Approximate values: calculated results with some random noise added.

Next is a strontium–hydrogen defect pair (Sr(Zr)–H(i)) in baddeleyite (zirconium(IV) oxide) (remark: the host may rearrange around Sr_Zr–H_i(+1)), where approximate r²SCAN puts the transition level ε(-/+) measured from the VBM at about -0.18 eV.
According to approximate PBE0, the transition level ε(2-/0) measured from the VBM for a fluorine–hydrogen defect pair (F(O)–H(i)) in wurtzite beryllium monoxide equals 9.13 eV.
Using approximate HSE, we find that the transition level ε(-/+) measured from the VBM for C on Si's site next to P on Si's site in 4H-SiC (P63mc) is 3.33 eV.
Within the approximate PBE0 approximation, the transition level ε(0/+) measured from the VBM for Si on Al's site next to a vacancy of Al in θ-Al2O3 (C2/m) (remark: the host may rearrange around Si_Al–v_Al(+1); the host may rearrange around Si_Al–v_Al(0)) takes the value about 0.53 eV.
With approximate r²SCAN, the transition level ε(-/0) measured from the VBM for a boron–gallium defect pair (B(C)–Ga(Si)) in 4H-carborundum is about 0.57 eV.
We report the approximate PBE0 transition level ε(2-/-) measured from the VBM for an indium–zinc defect pair (In(Sn)–Zn(Sn)) in rutile tin(IV) oxide (remark: the host may rearrange around In_Sn–Zn_Sn(-1)) as 1.97 eV.
If approximate r²SCAN is used for a beryllium–oxygen defect pair (Be(C)–O(C)) in carbon (Fd-3m), the resulting transition level ε(2-/-) measured from the VBM is about 4.40 eV.
Result for Al on Hf's site next to C on O's site in HfZrO4 (Pc, an ordered alloy), approximate PBE0 level, transition level ε(0/3+) measured from the VBM: about 3.66 eV.
The approximate HSE functional places the transition level ε(0/2+) measured from the VBM for a hydrogen–hydrogen defect pair (H(i)–H(i)) in indium gallium zinc oxide (P2/m, an ordered alloy) (remark: at or just beyond a band edge in HSE06) at 3.8 eV.
Modelling a calcium–vacancy defect pair (Ca(Ga)–V(O)) in monoclinic gallium sesquioxide with approximate r²SCAN, one finds that the transition level ε(+/2+) measured from the VBM is about -0.58 eV.
Based on approximate r²SCAN, the transition level ε(0/3+) measured from the VBM for a fluorine–nitrogen defect pair (F(O)–N(O)) in monoclinic zirconium(IV) oxide (P2_1/c) is estimated at about 1.52 eV.
Within the approximate r²SCAN approximation, the transition level ε(4-/3-) measured from the VBM for a magnesium–magnesium defect pair (Mg(Si)–Mg(Si)) in beta-trisilicon tetranitride (P6_3/m) (remark: Mg_Si–Mg_Si(-4) may not be converged) takes the value 2.68 eV.
Applied to zinc on the indium site (Zn(In)) in bixbyite diindium trioxide, approximate r²SCAN gives the transition level ε(-/0) measured from the VBM as about 0.6 eV.
